Surrogate-model predictions for materials that may not exist (not calculations)

[ML-r2SCAN+rVV10] trigonal Na2CeCl6(01-12) surface [P-3m1], from the bulk band edges: electron affinity χ = 6.0 eV
[ML-HSE06] tetragonal BaAg2V4O12(211) surface [P4/nbm], from the bulk band edges: electron affinity χ = 3.8 eV
[ML-HSE06] monoclinic Ba3SrMg2Po6(10-1) surface [C2/m], from the bulk band edges: electron affinity χ = 2.6 eV
[ML-r2SCAN] orthorhombic Y4CrOSe6(110) surface [Pmn21], from the bulk band edges: electron affinity χ = 4.0 eV